Estimates, from a fitted model

# ML-estimated volume per atom V₀ [Å³]; ML-estimated highest phonon frequency [cm⁻¹]; ML-estimated enthalpy of formation [eV/atom]; ML-estimated total thermal conductivity [W/(cm K)]; ML-estimated melting point [K]
NbSi2Au2: 16.05 420 -0.27 0.17 1421
Ag1 Ge1 Y1: 20.4 210 -0.70 0.024 1752
LiYb6FeGe2O15: 12.43 830 -3.04 0.026 1926
As1 F7 Sr1: 13.39 720 -2.95 0.015 703
Ba1 Fe2 O14 Te5: 15.25 800 -1.52 0.018 1127
Cd1 H4 O6 Pb4: 14.83 2200 -1.00 0.011 825
C4 Co6 Fe2 Pt1 Zn7: 11.40 640 -0.12 0.047 1292
Ca1 Mg3: 27.4 280 -0.10 0.54 935
F1 Ga3 S8 Si2: 21.6 670 -1.06 0.018 1134
Cu5 Na2 O14 Sn4: 11.42 720 -1.50 0.039 1516
Bi4 Ir3: 22.5 180 -0.04 0.08 1212
Co1 K4 O3: 20.5 540 -1.41 0.018 1126
Ba4 In2 S2 Se5: 29.8 300 -1.78 0.0069 1409
Bi5 Cu2 Li3 S10: 21.9 360 -0.60 0.0067 1034
F3 I1 Se1: 21.0 590 -1.29 0.010 371
MgSnFe: 18.15 280 -0.12 0.078 1129
rhodium monohydride: 8.08 710 0.03 0.43 1256
Ce1 Mg2: 28.0 240 -0.12 0.12 1048
Fe4 O11 P2 Yb11: 14.70 510 -2.66 0.021 1906
B3 H8 N2 O8: 8.48 3800 -1.39 0.017 555
Br6 Fe1 N3 Na12: 22.9 540 -1.06 0.013 834
ClAsH9N3: 10.47 3100 -0.33 0.017 419
C2 Ca1 Nd1 O6: 12.10 1400 -2.63 0.023 1488
LiPd2: 15.05 320 -0.28 0.71 1357